mercury zinc telluride HgZnTe$_2$ in Pmc2$_1$ by ML-r2SCAN+rVV10 -> elastic modulus (E) 47.0 GPa
Po3HfO8 in Fdd2 by ML-r²SCAN -> maximum polar LO phonon wavenumber 723 cm⁻¹
RbBeF3 in P212121 by ML-r²SCAN -> vibrational free energy F$_{vib}$ at T = 100 K 57.4 meV atom⁻¹
CdAsP in R3m by ML-r2SCAN+rVV10 -> vibrational free energy F$_{vib}$ at T = 1000 K -439 meV atom⁻¹
Au$_2$Rh$_3$Pt$_5$ intermetallic in Ibam by ML-r²SCAN -> longitudinal acoustic velocity 4.18 km s⁻¹
zinc indium oxide Zn$_2$In$_2$O$_5$ in Amm2 by ML-HSE -> optical polarizability 13.4 Å³ per formula unit
Pd(001)/HfO$_2$(111) (baddeleyite type) stack by ML-r2SCAN+rVV10 (remark: this method failed a lab check) -> metal–substrate work of adhesion W$_a$ (not exceeding 2σ_metal) 1.32 J/m2
yttrium copper arsenide YCu$_4$As$_2$ in P4$_2$/mnm by ML-r²SCAN -> ρλ figure of merit along the worst transport axis 25.5 ×10⁻¹⁶ Ω m²